Surrogate-model predictions

| compound | space group | case | theory | result |
|---|---|---|---|---|
| HfO2 | - | Fe on Hf moving with a neighbouring V_Hf carrying total charge 0, monoclinic | estimated HSE06 | energy barrier for diffusion (excluding formation) 3.25 eV |
| 3C-SiC | F-43m | first-neighbour pair formed by an interstitial K atom and one Cr atom in an interstitial position | ML-estimated HSE06 | binding energy (positive if they attract) (Cr_i(0) + K_i(+1) → Cr_i–K_i(+1)) 0.49 eV |